ML estimates for materials that may not exist (not first-principles results)

When the gallium–antimony anti-site defect pair in As4 Ga3 Ge2 Sb3 in No. 24 (charge: 0) is calculated with ML-r2SCAN+rVV10, the formation energy of a close antisite pair is 0.9 eV.
When amorphous (Ta2O5)0.95(Sc2O3)0.05 is calculated with ML-DFT (r2SCAN) (remark: a learned potential made the glass), the E_form is -2.8 eV/atom.
When At1 Ca2 Sb1(0001) surface in No. 166 (from the bulk band edges) is calculated with ML-hybrid DFT (HSE06), the valence band maximum below the vacuum level is 4.6 eV.
We ran ML-DFT (r2SCAN) on Al12 Cu8 Mn9 Ti5 in No. 164 and found that its estimated band gap is 0.0 eV.